Learned estimates of DFT results for possibly hypothetical materials (not simulated directly)

- AlGaAs2(100) [zincblende (110)]/Bi2MoO6(110) stack: ML-r2SCAN+rVV10 (remark: this method failed a lab check) work of interfacial separation 1.06 J/m^2
- Cu(100)/Ba4Ta2O9(0001) stack: ML-r2SCAN+rVV10 (remark: this method failed a lab check) work of interfacial separation 0.35 J/m^2
- Ni(111)/Ti(10-10) stack: ML-r2SCAN+rVV10 (remark: this method failed a lab check) work of interfacial separation 5.05 J/m^2
- AuZn(100)/NaCl(100) stack: ML-r2SCAN+rVV10 (remark: this method failed a lab check) work of interfacial separation 0.44 J/m^2
- CsBr(110)/tetragonal PbTiO3(100) stack: ML-r2SCAN+rVV10 (remark: this method failed a lab check) work of interfacial separation 0.53 J/m^2
- BeTe(110)/CdTe(111)B stack, coincidence cell 2: ML-r2SCAN+rVV10 (remark: this method failed a lab check) work of interfacial separation 0.27 J/m^2
- Pm-3m BaZrO3(100) on R3m GeTe(11-20): ML-r2SCAN+rVV10 (remark: this method failed a lab check) work of interfacial separation 0.59 J/m^2
- Al(111)/Ga2Se3(010) stack: ML-r2SCAN+rVV10 (remark: this method failed a lab check) work of interfacial separation 0.65 J/m^2